Estimates, from a fitted model

compound | ML-estimated volume per atom [Å³]
Eu1 Sn1 is 31.5
TiZn [Pm-3m] is 15.64
Co1 Se5 W2 is 19.87
Na2EuIn2SiSe7 is 27.7
Br6 H2 Pd1 is 25.3
Al12 Er4 Fe1 is 18.29
Ir1 La2 Ni1 O6 is 12.31
Cs<sub>13</sub>Nb<sub>1.9</sub>Ni<sub>0.1</sub>In<sub>6</sub>As<sub>10</sub> is 36.9
Ba1 Cu1 O6 W2 [C2/c] is 13.05
Ca4 F14 Zn3 is 12.84
KPd4SO3F9 is 14.51
In1 K1 O8 Te3 is 16.75
Bi<sub>2</sub>Si<sub>0.24</sub>Ge<sub>0.76</sub>O<sub>5</sub> is 14.29
Co1 Lu1 O14 Pt9 is 11.77
In2 P3 Rb2 [P2<sub>1</sub>/c] is 30.0
B4 H6 Sr1 Zr6 is 12.31
F3 Pt1 Te1 is 17.11
As2 K1 Se8 Ti1 is 27.1
Ge8 H7 K1 is 18.80
As1 Ca1 Li1 O4 is 12.62
B4 Ni1 Pt4 is 10.95
Ga4 Na1 Nd1 Te8 is 30.6
RbHC3Se2O4F6 is 15.25
F5 N2 Na8 O1 V1 [Cc] is 13.78
Ba3 Li1 Mn2 O9 [P6<sub>3</sub>/mmc] is 14.00
HHf<sub>2</sub>I<sub>0.96</sub>Br<sub>0.04</sub> is 19.40
Na1 O7 S2 Sm1 is 13.04
I1 Nd1 S1 is 32.3
Si1 W2 is 14.29
B1 H1 K2 O3 is 13.62
Co5 Si3 [P6<sub>3</sub>/mcm] is 11.11
Ce3Sb4Au3 is 25.2